According to ML-r²SCAN+rVV10 with HSE06 band edges, Sc₂O₃(110) (bixbyite structure) covered by Al(111) has an n-type barrier height of 1.45 eV.
At the ML-r²SCAN+rVV10 with HSE06 band edges level, Sb(0001) on ZrO2(001) (baddeleyite structure) shows an n-type barrier height of 1.53 eV.
At the ML-r²SCAN+rVV10 with HSE06 band edges level, CuAlO₂(011̄2) (delafossite structure) covered by Pt(001) shows an n-type barrier height of 2.23 eV.
According to ML-r²SCAN+rVV10 with HSE06 band edges, Si₂N₂O(010) (sinoite structure) covered by Ta(110) has an n-type barrier height of 3.69 eV.
At the ML-r²SCAN+rVV10 with HSE06 band edges level, LaOCl(001) (matlockite structure) covered by Na(110) shows an n-type barrier height of 0.50 eV.
At the ML-r²SCAN+rVV10 with HSE06 band edges level, NaF(001) (rock salt structure) covered by Pd(111) shows an n-type barrier height of 4.70 eV.
According to ML-r²SCAN+rVV10 with HSE06 band edges, CuAlO₂(011̄2) (delafossite structure) covered by Re(0001) has an n-type barrier height of 1.82 eV.
According to ML-r²SCAN+rVV10 with HSE06 band edges, In(101) on GeO2(100) (rutile structure) has an n-type barrier height of -0.34 eV.
At the ML-r²SCAN+rVV10 with HSE06 band edges level, BaF₂(111) (fluorite structure) covered by Cu(001) shows an n-type barrier height of 3.29 eV.
At the ML-r²SCAN+rVV10 with HSE06 band edges level, BeO(112̄0) (wurtzite structure) covered by Ag(111) shows an n-type barrier height of 4.98 eV.
According to ML-r²SCAN+rVV10 with HSE06 band edges, LiTaO₃(112̄0) (lithium niobate structure) covered by Ta(110) has an n-type barrier height of 1.08 eV.
According to ML-r²SCAN+rVV10 with HSE06 band edges, Ta₃N₅(110) (pseudobrookite structure) covered by Ni(111) has an n-type barrier height of 0.51 eV.
According to ML-r²SCAN+rVV10 with HSE06 band edges, Cu3Au(111) on YF3(001) (β-YF3 structure) has an n-type barrier height of 4.62 eV.
According to ML-r²SCAN+rVV10 with HSE06 band edges, CeO₂(110) (fluorite structure) covered by Mo(110) has an n-type barrier height of 0.57 eV.
At the ML-r²SCAN+rVV10 with HSE06 band edges level, Ti-ended CaTiO₃(010) (orthorhombic perovskite structure) covered by Cu(001) shows an n-type barrier height of 0.37 eV.
According to ML-r²SCAN+rVV10 with HSE06 band edges, Zr-ended SrZrO₃(010) (orthorhombic perovskite structure) covered by CuZn(110) has an n-type barrier height of 2.08 eV.